Neural-network predictions (not first-principles results).

Ag6Cu4La7Pd6Pt5 in Pmmm; ML-r²SCAN; bulk modulus 104 GPa
Li2PdSbSr2 in P-4m2; ML-GGA-PBEsol; bulk modulus 36.1 GPa
Al3MoO6 in Ia-3; ML-r2SCAN+U; bulk modulus 230 GPa
HfIn16O40Pb7 in Fmm2; ML-r²SCAN; bulk modulus 154 GPa
GeO in Pbcm; ML-r2SCAN+rVV10; bulk modulus 29.3 GPa
Mo3Ti2V7 in I4/mmm; ML-r²SCAN; bulk modulus 171 GPa
CaLu5N4 in R-3m; ML-GGA-PBEsol; bulk modulus 101 GPa
Ga3Tb5 in I4/mcm; ML-r²SCAN; bulk modulus 60 GPa
CdHf(BO3)2 in Fmmm; ML-r²SCAN; bulk modulus 164 GPa
EuBi2O4Cl in P4/mmm; ML-r²SCAN; bulk modulus 72 GPa
Nb2W5Ni5 in C2/m; ML-r²SCAN; bulk modulus 264 GPa
BLiO8Si3 in P-4; ML-r²SCAN; bulk modulus 69 GPa